At the ML-DFT-r2SCAN level, the (010) face of CdY7F23 (Pm, No. 6) (from the bulk band edges) shows an ionization potential of 9.33 eV.